Estimates, from a fitted model

For each compound: ML-estimated atomic volume Ω [Å³]; ML-estimated thermal conductivity [W/(m K)]
Fe4Si4Te3H12Br8O7 18.58, 1.68
Zr6N 20.3, 8.2
Sr3Sc10Cr3B3O27 11.32, 2.72
Cu2.85Li0.15VSe2Te2 23.3, 2.42
Rb3Tl7Cr2O18 16.69, 1.03
Nb2Pb2S4O15 13.86, 1.46
Hg6B5F7 16.79, 3.86
ErPb2Pt 23.8, 15.3
CaCdP4O12 12.72, 2.25
Sb1.6La0.4O3 (Pccn) 17.06, 1.67
MnMgAl2Te5 30.9, 1.48
NdIn3Pb2O8 14.61, 1.55
K6Na5Gd2Fe3F26 14.98, 1.73
SiGa4O8 10.56, 7.8
LaNiCN 14.22, 11.4
Cs2Na2Eu4Ta2O13 15.54, 2.71